Dy4RhIn (F-43m); ML-r2SCAN meta-GGA; ε_2^inter(3 eV): 13.6
YNiSi2 (Cmcm); ML-r2SCAN meta-GGA; ε_2^inter(3 eV): 13.6